Estimates, from a fitted model

SmPd2Ir2 has an ML-estimated Debye characteristic temperature that is 340 K.
The ML-estimated Debye characteristic temperature associated with As₂FeMn₂O₂Sr₂ is 208 kelvins.
Caption: C₁₂Co₈La₂₁Sn₇ unit cell. ML-estimated Debye temperature: 200 K.
Nominal ML-estimated Debye temperature of Ag₃Er₂RbS₅: 259 K